Properties predicted by machine learning (not calculations):

ML-r2SCAN gives trigonal ordered Y$_4$Sn$_{1.5}$Ge$_{0.5}$C$_{11}$ (P$\bar{3}$1m) a predicted band gap of 0.0 eV.
ML-r2SCAN gives the (210) face of cubic Fr$_6$Al$_3$Ga$_2$F$_{23}$ (francium aluminum gallium fluoride) (Fm$\bar{3}$m) a surface energy of 0.2 J/m².
ML-r²SCAN with HSE06 band edges gives the NbPd$_3$–6H-SiC(0001) interface (remark: this method failed a lab check) an electron barrier of 1.4 eV.
ML-r²SCAN+rVV10 gives trigonal Ba$_3$Mg$_2$Cu$_2$Sb$_4$ (barium magnesium copper antimonide) (P$\bar{3}$m1) (remark: without LO-TO splitting) a highest zone-center phonon of 252 cm⁻¹.
ML-r2SCAN gives the (110) surface of ZnNi2Sn (Fm-3m) an adsorption energy of H by r2SCAN of -0.5 eV.
ML-r2SCAN predicts that monoclinic intermetallic Sc$_2$Hf$_3$Mn$_2$ (C2/m) has a shear modulus of 44 GPa.
ML-r²SCAN with HSE06's shift gives amorphous Sb17Se59Te24 (remark: a learned potential made the glass; this method failed a lab check) a predicted Tauc gap of 0.9 eV.
ML-r²SCAN+rVV10 gives monoclinic Ca$_3$Ge$_2$P$_4$ (P2$_1$/c) a mean lattice thermal conductivity with one isotope of each element at 300 K by the Boltzmann equation in r2SCAN of 6 W/(m K).